| formula | space group | method | mean longitudinal optical phonon energy [meV] |
|---|---|---|---|
| Te2SeO3 | #12 | ML-r²SCAN+rVV10 and r²SCAN | 42.0 |
| KScMo2S8 | P-3m1 | ML-r²SCAN | 29.4 |